Learned estimates of DFT results (not first-principles results):

[ML-r2SCAN meta-GGA] Sc4RuCu2 in R-3m: modulus of rigidity = 39.7 GPa